# Properties predicted by machine learning (not calculations)

Within ML-r2SCAN+rVV10, bismuth dioxide (BiO2) (C2/m) (300 K) is found to have a lattice thermal conductivity κl in the absence of isotopic disorder of 4.7 W/mK.